Output of a DFT surrogate for known or invented materials

formula  functional  remark  work of separation W_sep without relaxation [J/m2]
crystalline NbNiC2 deposited on amorphous HfSiO4  ML-r²SCAN  a learned potential made the glass  0.95
Sc3Mn deposited on amorphous ZrO2, with 7 O/nm² at the interface  ML-r²SCAN  a learned potential made the glass  3.95
Ta3Sn deposited on amorphous ZrO2  ML-r²SCAN  a learned potential made the glass  1.44
largely disordered OsSr deposited on amorphous Al2O3  ML-r²SCAN  a learned potential made the glass  3.09
Al3Ba on amorphous HfO2  ML-r²SCAN  a learned potential made the glass  1.75
Ru3La deposited on amorphous HfSiO4  ML-r²SCAN  a learned potential made the glass  1.70
crystalline W3HfN4 deposited on amorphous Al2O3, with 4.5 O/nm² at the interface  ML-r²SCAN  a learned potential made the glass  3.80
Ga3Ti on amorphous SiO2  ML-r²SCAN  a learned potential made the glass  0.22
Cu3Pt deposited on amorphous Al2O3  ML-r²SCAN  a learned potential made the glass  1.28
AlSc deposited on amorphous Al2O3, with 4.5 O/nm² at the interface  ML-r²SCAN  a learned potential made the glass  2.77
crystalline VLuC2 deposited on amorphous Al2O3, with 4.5 O/nm² at the interface  ML-r²SCAN  a learned potential made the glass  2.83
HfSi deposited on amorphous HfSiO4  ML-r²SCAN  a learned potential made the glass  1.64
Pt3Pb deposited on amorphous SiO2  ML-r²SCAN  a learned potential made the glass  0.15
Cu3Mo deposited on amorphous Al2O3  ML-r²SCAN  a learned potential made the glass  1.15
SbCo on amorphous HfO2 with 4.5 O/nm² between them  ML-r²SCAN  a learned potential made the glass  1.81
Ir3Pb deposited on amorphous HfO2, with 2 O/nm² at the interface  ML-r²SCAN  a learned potential made the glass  1.37
crystalline Si3Tl on amorphous Al2O3  ML-r²SCAN  a learned potential made the glass  1.24
Ni3Zr deposited on amorphous ZrO2, with 4.5 O/nm² at the interface  ML-r²SCAN  a learned potential made the glass  3.76
crystalline AuRu on amorphous HfO2 with 2 O/nm² between them  ML-r²SCAN  a learned potential made the glass  1.74
Si3Zr deposited on amorphous ZrO2  ML-r²SCAN  a learned potential made the glass  1.81
Pb3Ta deposited on amorphous HfO2  ML-r²SCAN  a learned potential made the glass  0.33
Re3Pb deposited on amorphous Al2O3, with 7 O/nm² at the interface  ML-r²SCAN  a learned potential made the glass  1.47
LaTi deposited on amorphous Al2O3  ML-r²SCAN  a learned potential made the glass  3.08
crystalline Ta3AlC4 on amorphous SiO2  ML-r²SCAN  a learned potential made the glass  0.95